Surrogate-model predictions

{"formula": "Os (0001) bonded to OsB2 (110) (ruthenium diboride structure)", "xc": "ML-r2SCAN+rVV10", "remark": "this method has passed no lab check, and failed one on pairs that react", "work of separation [J/m²]": 4.6}